Machine-learning estimates, not calculations

TaN(10-10) (P-6m2)/tetragonal Cu2ZnSiTe4(110) interface by estimated r²SCAN+rVV10 (remark: this method failed a lab check: work of separation) → work of separation 0.68 J/m²
cubic Rh(111)/cubic MgPd(111) interface by estimated r²SCAN+rVV10 → work of separation 3.35 J/m²
cubic HfW2(100)/cubic HfRu(100) interface by estimated r²SCAN+rVV10 → work of separation 5.45 J/m²
cubic SrPd2(100)/orthorhombic CoB(210) interface by estimated r²SCAN+rVV10 → work of separation 2.88 J/m²
cubic YSe(100)/tetragonal LaOF(001) interface by estimated r²SCAN+rVV10 (remark: this method failed a lab check: work of separation) → work of separation 1.43 J/m²
hexagonal CuScO2(10-10)/hexagonal ZnO(0001)A interface by estimated r²SCAN+rVV10 → work of separation 1.73 J/m²
hexagonal Ti(10-10)/rhombohedral Ca2PI(0001) interface by estimated r²SCAN+rVV10 (remark: this method failed a lab check: work of separation) → work of separation 0.7 J/m²
hexagonal MoS2(0001)/orthorhombic Rb2PtS2(011) interface by estimated r²SCAN+rVV10 → work of separation 0.37 J/m²
orthorhombic Pd3S(111)/hexagonal Si3N4(10-10) interface by estimated r²SCAN+rVV10 (remark: this method failed a lab check: work of separation) → work of separation 2.44 J/m²
cubic TiW(100) [bcc (100)]/rhombohedral Zr3O(11-23) interface by estimated r²SCAN+rVV10 → work of separation 3.97 J/m²
Cmcm FeAl6(001) on Fm-3m Cs2PbCl6(111) by estimated r²SCAN+rVV10 (remark: this method failed a lab check: work of separation) → work of separation 1.88 J/m²
cubic YbHg(100)/hexagonal Ti2GaC(0001) interface by estimated r²SCAN+rVV10 → work of separation 3.05 J/m²
Re(0001)/Sr2TiO4(001) (K2NiF4 type) stack by estimated r²SCAN+rVV10 (remark: this method failed a lab check: a work of adhesion's change between two substrates) → work of separation 1.09 J/m²
orthorhombic Ga(001)/cubic MgCu2(111) interface by estimated r²SCAN+rVV10 → work of separation 2.65 J/m²
P-62m Pd2Si(10-10) on R-3m Bi2Se3(0001) by estimated r²SCAN+rVV10 (remark: this method failed a lab check: work of separation) → work of separation 0.82 J/m²
monoclinic TiO(001)/TiO2(100) (P4_2/mnm) interface by estimated r²SCAN+rVV10 (remark: this method failed a lab check: work of separation) → work of separation 2.53 J/m²